ML-r2SCAN+rVV10 predicts that Th (100) on ferroelectric orthorhombic ZrO$_{2}$ (100) (remark: this method failed a lab check) has an ideal work of separation of 2.22 J/m^2.

ML-DD-r2SCANH with spin-orbit coupling gives C$_{14}$H$_{10}$BrN$_{3}$O$_{3}$S (space group P$\bar{1}$) a predicted band-gap energy of 4.21 eV.

ML-r2SCAN+rVV10 predicts that trigonal La$_{2}$O$_{3}$ (0001) on Ti$_{2}$N (111) (remark: this method failed a lab check) has an ideal work of separation of 2.32 J/m^2.

ML-HSE06 gives interstitial hydrogen (H$_{\mathrm{i}}$) in KSr$_{2}$Si$_{4}$O$_{10}$F (space group P2$_{1}$/c) (remark: further charges may be stable) a (0/-) CTL above the VBM of 4.64 eV.